Estimates, from a fitted model

ML-estimated stiffness coefficient C33 [GPa]:
CaEr2: 49
RuGeO4: 480
CsKMgHF5: 55
CsSmTe2: 50
ZnGe2: 120
F2: 11
CaIF: 21
TlInTe0.2Se1.8: 70